These calculated values have been blurred a little, so none is exact.

We consider interstitial Fe (Fe_i) diffusion in bixbyite In2O3 (q = +2, unpaired electrons: 4), for which the approximate HSE06 hybrid DFT energy barrier for three-dimensional migration is about 1.02 eV.
The approximate r2SCAN meta-GGA prediction for the Eb (positive = bound) for (N_O-Va_Zn)′′ formed from N_O^{×} + Va_Zn′′ of N on O's site next to a vacancy of Zn in wurtzite ZnO (P63mc) (remark: N_O–v_Zn can rearrange into a lower defect) is about 0.90 eV.
For the trap level Et − Ev (−4/−3) for a nearest-neighbor Si_N–Ti_Si pair in beta-Si3N4 (remark: some electrons of Si_N–Ti_Si(-3) may be the host's own; some electrons of Si_N–Ti_Si(-4) may be the host's own; Si_N–Ti_Si(-4) may not be converged), the approximate HSE06 hybrid DFT value is about 5.03 eV.
Result for the B–vacancy pair moving on the C sublattice in 4H-SiC (q = -1), approximate HSE06 hybrid DFT level, highest saddle-point energy for solute jumps: 3.57 eV.
Our approximate r2SCAN meta-GGA estimate of the conduction band step from Si to Ge for the Ge/Si(111) interface is about 0.3 eV.
At the approximate HSE06 hybrid DFT level, the Eb (positive = bound) for neutral pair from neutral constituents for a vacancy of S next to a vacancy of S in zinc-blende ZnS (F-43m) is 0.7 eV.
According to approximate HSE06 hybrid DFT, the partition energy in Si0.5Ge0.5 relative to Si for the Cl interstitial at the interface between Si0.5Ge0.5 and the Si(110) substrate (impurity sheet density 1.19×10¹⁴ cm⁻²) (remark: the alloy is an ordered stand-in) equals about -0.36 eV.
For a nearest-neighbor Ti_Ga–Zr_Ga pair in beta-Ga2O3 (C2/m, no. 12), the Eb (positive = bound) for neutral pair from neutral constituents at the approximate HSE06 hybrid DFT level of theory is -0.45 eV.
For a nearest-neighbor Sc_Hf–Si_Hf pair in baddeleyite-type HfO2, we find the approximate HSE06 hybrid DFT Eb (positive = bound) for neutral pair from neutral constituents to be about 0.7 eV.
This section concerns a nearest-neighbor As_Si–C_Si pair in zinc-blende SiGe (atomically ordered alloy) (remark: As_Si–C_Si(+1) can rearrange into a lower defect; at or just beyond a band edge in HSE06), whose trap depth Ec − Et (0/+1) in approximate HSE06 hybrid DFT is 0.3 eV.
Checked the approximate r2SCAN meta-GGA solute segregation energy ΔE_seg referenced to a bulk-like site in Si for Sb in place of Ge or Si at the interface of Si0.5Ge0.5 on Si(110) (1.19×10¹⁴ per cm²) (remark: the alloy is an ordered stand-in) and got about 0.01 eV.
